Values estimated by a neural network for real and hypothetical materials (not simulated directly):

Calculations on Ba₂LaTiO₆ (C2/m) with ML-DFT (r2SCAN) yield an elastic constant (C13) of 88 GPa.

With ML-DFT (r2SCAN), we obtain for LaFeRh (Imma) an elastic constant (C13) of 95 GPa.